Estimated by a model fitted to DFT

Within ML-estimated HSE, Zr on Ga's site next to interstitial Mn in β-Ga2O3 (space group C2/m) (remark: shallow levels aren't counted) is found to have a charge-state transition level (+2/+1) referenced to the VBM of 3.14 eV. Within ML-estimated HSE, a germanium–phosphorus defect pair (Ge_Zn–P_Ga) in indium gallium zinc oxide (InGaZnO4) (space group P2/m) (long-range-ordered alloy) is found to have a pair binding energy (Fermi energy at the valence band edge, energy cost of separating the pair) of -1.14 eV.